crystal; method; remark; Φ_m,eff [eV]
Lu3Tc on amorphous HfO2; ML-DFT-r2SCAN; "a learned potential made the glass; this method failed a lab check"; 3.29
a-ZrO₂ with a PtRe metal gate; ML-DFT-r2SCAN; "a learned potential made the glass; this method failed a lab check"; 4.63
crystalline WYC2 on amorphous ZrO2 with 7 O/nm² between them; ML-DFT-r2SCAN; "a learned potential made the glass; this method failed a lab check"; 3.64
a-SiO₂ with a W₃Ni metal gate; ML-DFT-r2SCAN; "a learned potential made the glass; this method failed a lab check"; 4.24
a-HfO₂ with a crystalline Ti₃YN₄ metal gate; ML-DFT-r2SCAN; "a learned potential made the glass; this method failed a lab check"; 3.54
a-Al₂O₃ with a crystalline V₃Ru metal gate, with 7 interfacial O atoms per nm²; ML-DFT-r2SCAN; "a learned potential made the glass; this method failed a lab check"; 4.51
a-ZrO₂ with a crystalline Nb₃ZrN₄ metal gate, with 2 interfacial O atoms per nm²; ML-DFT-r2SCAN; "a learned potential made the glass; this method failed a lab check"; 4.10
Y3Zn on amorphous HfO2; ML-DFT-r2SCAN; "a learned potential made the glass; this method failed a lab check"; 3.30
Sr3Mn on amorphous HfO2; ML-DFT-r2SCAN; "a learned potential made the glass; this method failed a lab check"; 3.25
Zr3In on amorphous Al2O3 with 4.5 O/nm² between them; ML-DFT-r2SCAN; "a learned potential made the glass; this method failed a lab check"; 3.77
a-Al₂O₃ with a largely disordered PtY metal gate, with 7 interfacial O atoms per nm²; ML-DFT-r2SCAN; "a learned potential made the glass; this method failed a lab check"; 3.81
NbLu on amorphous SiO2; ML-DFT-r2SCAN; "a learned potential made the glass; this method failed a lab check"; 3.31